Surrogate-model predictions

| crystal | symmetry | case | theory | result |
|---|---|---|---|---|
| HfO2 | Pca21 | In on Hf's site next to P on Hf's site | surrogate HSE06 hybrid DFT | binding energy (positive if they attract) (Fermi level at the conduction band's bottom) -0.1 eV |
| wurtzite GaN | - | Nb-Cl pair (Nb_Ga–Cl_i) | ML-predicted HSE06 hybrid DFT | binding energy (positive if they attract) (between neutral defects) 1.36 eV |
| ordered Hf0.5Zr0.5O2 | Pc, no. 7 | Sc-Zn pair (Sc_Zr–Zn_Zr), an ordered alloy | ML-estimated HSE06 hybrid DFT | binding energy (positive if they attract) (Sc_Zr(-1) + Zn_Zr(0) → Sc_Zr–Zn_Zr(-1)) 0.52 eV |
| monoclinic ZrO2 | P21/c, no. 14 | Ba-H pair (Ba_Zr–H_i) | ML-estimated HSE06 hybrid DFT | binding energy (positive if they attract) (Ba_Zr(0) + H_i(+1) → Ba_Zr–H_i(+1)) 0.43 eV |